Ni4B3 on an InAs(001) substrate by ML-r2SCAN with HSE06 band edges (remark: this method failed a lab check) → n-type barrier height -0.36 eV